Learned estimates of DFT results (not simulated directly).

We ran ML-DFT (r2SCAN) on the (100) TiAlV2Pt10 surface (Pmma, #51) and found that its work function is 5.09 eV.
When Ca8Mg6AlZn5Pt4 (C2, #5) is calculated with ML-DFT (r2SCAN), the bulk modulus is 49.8 GPa.
When Ba5Ca3Sc4S14 (Pbcn, #60) is calculated with ML-DFT (r2SCAN), the estimated band gap is 2.28 eV.
When the (201) HgAl4Te3 surface (C2/m, #12) is calculated with ML-r2SCAN+rVV10, the surface energy is 0.36 J/m².
When the (10-10) InGaO3 surface (P63/mmc, #194) (from the bulk band edges) is calculated with ML-hybrid DFT (HSE06), the ionization energy is 7.23 eV.
We ran ML-r2SCAN+rVV10 with HSE06 band edges on tantalum nitride (100) (Fm-3m) on germanium dioxide (110) (P42/mnm) (remark: this method failed a lab check) and found that its electron barrier is 0.15 eV.
We ran ML-r2SCAN+rVV10 on Sc5HfSb6 (R32, #155) and found that its formation energy is -1.02 eV per atom.
We ran ML-r2SCANh on TlBi7Ta8O32 (C2, #5) and found that its estimated band gap is 3.39 eV.
When Zr0.47Si0.31Hf0.22Ox glass is calculated with ML-r2SCAN+rVV10 (remark: a learned potential made the glass), the density is 5.31 g/cm³.
When Hf2NbAu (P4/mmm, #123) is calculated with ML-DFT (r2SCAN), the plasma frequency is 5.13 eV.
We ran an ML model of the study of adsorption in HSE06 (starting from r2SCAN's structures) on the (110) titanium dioxide surface (C2/m, #12) and found that its adsorption energy of NH3 by HSE06 is -1.00 eV.
We ran ML-r2SCAN+rVV10 on amorphous Ta81Hf13Ga6 oxide (remark: a learned potential made the glass) and found that its Young's modulus is 96 GPa.
We ran an ML model of a dielectric-dependent hybrid + SOC on PbZr0.25Ge0.75O3/lead titanate on a (001) CaSnO3 substrate (remark: this method failed a lab check) and found that its electron barrier from the first layer into the second is -0.40 eV.
We ran ML-r2SCAN+rVV10 on P4/mmm NbRu(110) on Immm Rb2PtS2(011) (remark: this method failed a lab check) and found that its work of separation is 1.23 J/m².
When the (112) surface of CsBiWMoO8 (I-4) is calculated with ML-r2SCAN+rVV10, the surface energy is 0.47 J/m².
We ran ML-DFT (r2SCAN) on the (101) Cu2NiAl surface (Pmma, #51) and found that its surface energy is 1.87 J/m².
When the nickel ditelluride/platinum disulfide monolayer junction is calculated with ML-r2SCAN+rVV10, the unrelaxed work of separation is 0.30 J/m².
We ran ML-hybrid DFT (HSE06) on the (101) surface of Li2ReO3Cl3 (Pnma) (from the bulk band edges) and found that its ionization energy is 8.46 eV.
When YB2 on Si(001), with segregated P is calculated with ML-DFT (r2SCAN), the interface energy is 0.70 J/m².
When a neutral missing Pd atom in Ca2PdGa (R3m, #160) (Pd-rich regime) is calculated with ML-r2SCAN+rVV10, the formation energy is 1.80 eV.
We ran ML-HSE06 on a learned potential's paths on vacancy-mediated Tb self-diffusion in TbTlO3 (Pnma, #62) (ion charge: 3, path: the easiest) and found that its migration barrier is 2.42 eV.
We ran ML-r2SCAN with HSE06's shift on Ge0.64Si0.2Bi0.09Ti0.07O1.96 glass (remark: a learned potential made the glass; this method failed a lab check) and found that its estimated Tauc gap is 4.97 eV.
When Si0.57Al0.4Sr0.03O1.77 glass is calculated with ML-r2SCAN+rVV10 (remark: a learned potential made the glass), the density is 2.53 g/cm³.
When La0.74B0.22Pb0.04O1.48 glass is calculated with ML-r2SCAN+rVV10 (remark: a learned potential made the glass), the density is 5.94 g/cm³.
When the (331) surface of Zn2TiAl (Fm-3m) is calculated with ML-DFT (r2SCAN), the surface energy is 1.75 J/m².
We ran ML-HSEsol on Sc2AlIn7N10 (P21/c, #14) (remark: without LO-TO splitting) and found that its highest zone-center phonon is 734 cm⁻¹.
When GeSiOx glass (Ge:Si = 90:10) is calculated with ML-r2SCAN+rVV10 (remark: a learned potential made the glass), the density is 3.46 g/cm³.
We ran ML-r2SCAN+rVV10 on the (310) La3BiSe6 surface (Cmc21, #36) (from the bulk band edges) and found that its ionization energy is 5.47 eV.
We ran ML-r2SCAN with HSE06 band edges on In on Mg's site in Ba2MgIn2P4 (C2/m) (remark: further charges may be stable) and found that its transition level above valence band (+1/0) is 1.06 eV.
We ran ML-DFT (r2SCAN) on BaMgPdGa2 (Imm2, #44) and found that its plasma frequency is 4.33 eV.
When Cu migration by the vacancy mechanism in Cs2CuAs (Cmcm) (charge: 1, path: the easiest) is calculated with ML-HSE06 on a learned potential's paths, the migration barrier is 1.01 eV.
When CsScRu(CN)6 (I41/a, #88) is calculated with ML-r2SCAN+rVV10, the estimated band gap is 4.03 eV.